Estimated by a model fitted to DFT

{"compound": "4H-SiC", "space_group": "P63mc", "system": "Ge on C's site next to P on C's site", "method": "ML-estimated HSE06", "pair binding energy (p-type limit, E_F = E_v, energy released on pairing) [eV]": -0.32}
{"compound": "hcp ruthenium", "system": "vacancy-mediated oxygen diffusion on the ruthenium sublattice", "method": "ML-predicted r2SCAN", "migration barrier [eV]": 1.65}
{"compound": "zinc-blende gallium arsenide", "space_group": "No. 216", "system": "scandium substitutional on gallium paired with a zinc substitutional on gallium", "method": "estimated HSE06", "pair binding energy (Sc_Ga^0 + Zn_Ga^-1 -> (Sc_Ga-Zn_Ga)^-1, energy released on pairing) [eV]": 0.01}
{"compound": "bixbyite indium oxide", "space_group": "No. 206", "system": "bromine substitutional on oxygen paired with lithium at an interstitial site", "method": "estimated HSE06", "pair binding energy (Br_O^+3 + Li_i^+1 -> (Br_O-Li_i)^+4, energy released on pairing) [eV]": -0.73}